Machine-learning estimates, not calculations

When Nb<sub>3</sub>Si<sub>2</sub>(111) [P4/mbm]/Pd<sub>2</sub>Ge(11-21) [P-62m] is calculated with ML-predicted r2SCAN+rVV10, the work of separation is 3.6 J m⁻².

When Pt<sub>6</sub>Si<sub>5</sub>(001) [P2<sub>1</sub>/m]/LaBi(100) [Fm-3m] is calculated with ML-predicted r2SCAN+rVV10, the work of separation is 1.8 J m⁻².

We ran ML-predicted r2SCAN+rVV10 on PrNbO<sub>4</sub>(22-1) [C2/c]/K<sub>2</sub>PdCl<sub>4</sub>(100) [P4/mmm] and found that its work of separation is 0.5 J m⁻².

When Fe<sub>3</sub>O<sub>4</sub>(100) [Fd-3m]/Ti<sub>3</sub>AlN(100) [Pm-3m] is calculated with ML-predicted r2SCAN+rVV10, the work of separation is 4 J m⁻².

We ran ML-predicted r2SCAN+rVV10 on P-31c Ti3O(10-10) on P63/mmc MoTe2(0001) (remark: this method failed a lab check: work of separation) and found that its work of separation is 1.3 J m⁻².

We ran ML-predicted r2SCAN+rVV10 on ZnSnP<sub>2</sub>(110) [I-42d]/Ge(110) [Fd-3m] and found that its work of separation is 2.2 J m⁻².

We ran ML-predicted r2SCAN+rVV10 on ZrB<sub>2</sub>(10-11) [P6/mmm]/Co(110) [Fm-3m] and found that its work of separation is 3.5 J m⁻².

When Pm-3m NbRh3(111) on R-3c AlF3(0001) is calculated with ML-predicted r2SCAN+rVV10 (remark: this method failed a lab check: work of separation), the work of separation is 1.1 J m⁻².

When P6/mmm ScB2(0001) on Fm-3m ScS(100) is calculated with ML-predicted r2SCAN+rVV10, the work of separation is 3.3 J m⁻².

We ran ML-predicted r2SCAN+rVV10 on NiGe(001) [Pnma]/Ca(100) [Fm-3m] and found that its work of separation is 2.2 J m⁻².

We ran ML-predicted r2SCAN+rVV10 on Bi<sub>2</sub>SiO<sub>5</sub>(100) [Cmc2<sub>1</sub>]/YCuS<sub>2</sub>(100) [Pnma] and found that its work of separation is 1.2 J m⁻².

When NbB<sub>2</sub>(10-11) [P6/mmm]/GeO<sub>2</sub>(110) [P4<sub>2</sub>/mnm] is calculated with ML-predicted r2SCAN+rVV10 (remark: this method failed a lab check: work of separation), the work of separation is 1.3 J m⁻².